Surrogate-model predictions

Crystal & Functional & Remark & Result \\
\hline
GaAs (100) covered by CuInO2 (11-20) & estimated r2SCAN+rVV10 & - & interface separation energy 1.25 J/m2 \\
Bi2Ru2O7 (100) covered by NbSb2 (20-1) & estimated r2SCAN+rVV10 & - & interface separation energy 1.32 J/m2 \\
MgB2 (10−11)–Rh (001) interface & estimated r2SCAN+rVV10 & this method has passed no lab check, and failed one on pairs that react & work of interfacial separation per unit area 4.47 J/m2 \\
K3AuO (110) covered by HoRh (110) & estimated r2SCAN+rVV10 & this method failed a lab check: work of separation & interface separation energy 0.88 J/m2 \\
MoP2 (021) covered by TaB2 (10-11) & estimated r2SCAN+rVV10 & - & interface separation energy 2.11 J/m2 \\
hexagonal Si3N4 (0001) covered by GaP (111)A & estimated r2SCAN+rVV10 & - & interface separation energy 2.27 J/m2 \\
CoAl2O4 (100) covered by fcc Co (100) & estimated r2SCAN+rVV10 & this method failed a lab check: work of separation & interface separation energy 2.36 J/m2 \\
Ni2B (112)–Pd (111) interface & estimated r2SCAN+rVV10 & this method has passed no lab check, and failed one on pairs that react & work of interfacial separation per unit area 4.07 J/m2 \\